Estimates from a network trained on simulations for possibly hypothetical materials (not simulated directly).

When LiPaO2(AsO4) [P-1, No. 2] is calculated with ML-r2SCAN+U, the predicted band gap is 2.62 eV.
We ran ML-r2SCAN+rVV10 on EuHg6P16Se [P1, No. 1] and found that its shear modulus is 16.0 GPa.